Estimates for ideal, clean interfaces

ML-estimated r2SCAN+rVV10 run on Fm-3m LaN(100) on P42/mbc SeO2(100) finished: ideal work of separation (W_sep) = 1 J m⁻²
ML-estimated r2SCAN+rVV10 run on P-3m1 PdTe2(0001) on Pm-3m TmAu(100) finished: ideal work of separation (W_sep) = 2.6 J m⁻²
ML-estimated r2SCAN+rVV10 run on orthorhombic SrRuO3(010) on a cubic HoTl(110) substrate finished: ideal work of separation (W_sep) = 4.4 J m⁻²
ML-estimated r2SCAN+rVV10 run on orthorhombic Nb3B4(001) on a cubic Ba3SnO(111) substrate finished: ideal work of separation (W_sep) = 1.9 J m⁻²
ML-estimated r2SCAN+rVV10 run on cubic LaNi2(100) on an orthorhombic AlGaN2(010) [wurtzite (10-10)] substrate (remark: this method failed a lab check: work of separation) finished: ideal work of separation (W_sep) = 2.6 J m⁻²
ML-estimated r2SCAN+rVV10 run on orthorhombic TiSi(001) on a hexagonal AuSn(0001) substrate finished: ideal work of separation (W_sep) = 2.5 J m⁻²
ML-estimated r2SCAN+rVV10 run on rhombohedral MoB2(10-11) on a hexagonal WC(10-10) substrate finished: ideal work of separation (W_sep) = 5.8 J m⁻²
ML-estimated r2SCAN+rVV10 run on cubic LaH2(110) on a hexagonal Hf(0001) substrate finished: ideal work of separation (W_sep) = 1.9 J m⁻²